Estimates, from a fitted model

Each compound, then its ML-estimated average atomic volume [Å³]
ErP2Pd is 17.29
Cs11Br8N is 43.8
rubidium cesium sulfide RbCsS is 38.0
Ce3Co29Ge4P10 [P4/nmm] is 12.35
Te2Sb2S5 is 26.3
CaCuSe2O6 is 14.48
FeSbPt is 18.42
rubidium silver chloride RbAgCl2 is 27.5